Surrogate-model predictions

tetragonal PdHg(110)/cubic Rh(111) was studied in surrogate r²SCAN+rVV10, where its work of separation (WoS) equals 3 J m-2.
Within surrogate r²SCAN+rVV10, cubic NdSb(100)/hexagonal LaBr₃(112̄0) (remark: this method failed a lab check: work of separation) is found to have a work of separation (WoS) of 0.4 J m-2.
P-6m2 MoP(10-11) on Pm-3m Na3OCl(110) was studied in surrogate r²SCAN+rVV10 (remark: this method failed a lab check: work of separation), where its work of separation (WoS) equals 1.2 J m-2.
Within surrogate r²SCAN+rVV10, cubic LaSn₃(111)/hexagonal Pd₂Si(0001) is found to have a work of separation (WoS) of 2.4 J m-2.
hexagonal Ru(101̄0)/orthorhombic Sb₂Se₃(100) was studied in surrogate r²SCAN+rVV10 (remark: this method failed a lab check: work of separation), where its work of separation (WoS) equals 2.4 J m-2.
Within surrogate r²SCAN+rVV10, Fm-3m HgPo(100) on Fd-3m Ti2C(100) is found to have a work of separation (WoS) of 2.1 J m-2.
tetragonal MoSi₂(101)/cubic TiIr₃(110) was studied in surrogate r²SCAN+rVV10, where its work of separation (WoS) equals 5.2 J m-2.
Within surrogate r²SCAN+rVV10, tetragonal TaO₂(100)/cubic LiZnN(100) (remark: this method failed a lab check: work of separation) is found to have a work of separation (WoS) of 0.9 J m-2.
rhombohedral LaCuO₃(011̄2)/tetragonal ZnAl₂Se₄(001) was studied in surrogate r²SCAN+rVV10 (remark: this method failed a lab check: work of separation), where its work of separation (WoS) equals 2 J m-2.
P63/mmc Be(10-11) on Pm-3m PrMg(100) was studied in surrogate r²SCAN+rVV10, where its work of separation (WoS) equals 2.3 J m-2.
hexagonal Hf(101̄1)/cubic Au(100) was studied in surrogate r²SCAN+rVV10, where its work of separation (WoS) equals 4.2 J m-2.
monoclinic CaGa₄O₇(100)/rhombohedral LaAlO₃(101̄1) was studied in surrogate r²SCAN+rVV10, where its work of separation (WoS) equals 2.1 J m-2.
Within surrogate r²SCAN+rVV10, orthorhombic ScSi(001)/tetragonal Bi₂O₂Se(101) (remark: this method failed a lab check: work of separation) is found to have a work of separation (WoS) of 1.3 J m-2.
Cmcm TaB(010) on R-3m SnSb2Te4(0001) was studied in surrogate r²SCAN+rVV10 (remark: this method failed a lab check: work of separation), where its work of separation (WoS) equals 2.9 J m-2.
Within surrogate r²SCAN+rVV10, Pm-3m Fe4N(110) on Pm-3m VTc(111) is found to have a work of separation (WoS) of 5.2 J m-2.
Fm-3m NiSi2(110) on P42/m PdS(110) was studied in surrogate r²SCAN+rVV10 (remark: this method failed a lab check: work of separation), where its work of separation (WoS) equals 1.5 J m-2.
Within surrogate r²SCAN+rVV10, cubic Ag(111)/rhombohedral B₁₃C₂(011̄2) is found to have a work of separation (WoS) of 2.3 J m-2.
Within surrogate r²SCAN+rVV10, P4/mmm CuAu(110) on I4/mmm Gd2BiO2(101) is found to have a work of separation (WoS) of 1.4 J m-2.
C2/m Nb6C5(11-1) on Pm-3m LuMg(111) was studied in surrogate r²SCAN+rVV10, where its work of separation (WoS) equals 3.6 J m-2.
Within surrogate r²SCAN+rVV10, cubic ScRh₃(111)/hexagonal ZrNi₃(0001) is found to have a work of separation (WoS) of 4.8 J m-2.
tetragonal CaGeN₂(001)/cubic AgCl(100) was studied in surrogate r²SCAN+rVV10, where its work of separation (WoS) equals 1.1 J m-2.
Within surrogate r²SCAN+rVV10, orthorhombic Y₄C₅(010)/hexagonal Sr₃GaN₃(0001) (remark: this method failed a lab check: work of separation) is found to have a work of separation (WoS) of 1.9 J m-2.
cubic ScSb(100)/tetragonal CoGa₃(001) was studied in surrogate r²SCAN+rVV10, where its work of separation (WoS) equals 1.9 J m-2.
orthorhombic Ca₂Si(100)/rhombohedral KErTe₂(101̄4) was studied in surrogate r²SCAN+rVV10, where its work of separation (WoS) equals 0.9 J m-2.
tetragonal V₈N(100)/orthorhombic Sr₃Sn₂O₇(100) was studied in surrogate r²SCAN+rVV10 (remark: this method failed a lab check: work of separation), where its work of separation (WoS) equals 1.6 J m-2.
Within surrogate r²SCAN+rVV10, trigonal Ni₂In₃(101̄0)/cubic Fe₄N(100) is found to have a work of separation (WoS) of 3.6 J m-2.
tetragonal Nb₅Te₄(110)/rhombohedral LiTaO₃(112̄0) was studied in surrogate r²SCAN+rVV10 (remark: this method failed a lab check: work of separation), where its work of separation (WoS) equals 0.8 J m-2.
Within surrogate r²SCAN+rVV10, Sr(111) bonded to TaN-terminated TaN(0001) (ε-TaN structure) (remark: this method has passed no lab check, and failed one on pairs that react) is found to have an interfacial cleavage energy of 2.8 J m-2.
Within surrogate r²SCAN+rVV10, hexagonal LaZn₅(101̄0)/tetragonal Ba₂Nb₅O₉(001) is found to have a work of separation (WoS) of 1.9 J m-2.
cubic BaO(100)/monoclinic As₂Te₃(001) was studied in surrogate r²SCAN+rVV10, where its work of separation (WoS) equals 0.6 J m-2.
Within surrogate r²SCAN+rVV10, P-6m2 WC(10-10) on F-43m CdS(110) (remark: this method failed a lab check: work of separation) is found to have a work of separation (WoS) of 1.1 J m-2.
orthorhombic SrRuO₃(010)/hexagonal MoN(101̄0) was studied in surrogate r²SCAN+rVV10, where its work of separation (WoS) equals 3.6 J m-2.